Surrogate-model predictions

At the estimated HSE level, a scandium–chromium defect pair (Sc_Hf–Cr_i) in HfO2 (hafnium oxide) [No. 29] (remark: shallow levels aren't counted) shows a transition level above valence band (-1/-2) of 5.17 eV.
At the ML-estimated HSE level, a nitrogen–cobalt defect pair (N_C–Co_i) in 4H-silicon carbide (remark: shallow levels aren't counted) shows a transition level above valence band (+2/+1) of 1.77 eV.
According to ML-estimated HSE, a tellurium–copper defect pair (Te_O–Cu_i) in α-alumina (remark: shallow levels aren't counted) has a transition level above valence band (+1/-1) of 7.04 eV.
According to ML-HSE, Cl on O's site next to P on O's site in monoclinic ZrO2 [P21/c] (remark: shallow levels aren't counted) has a transition level above valence band (+6/+4) of 2.06 eV.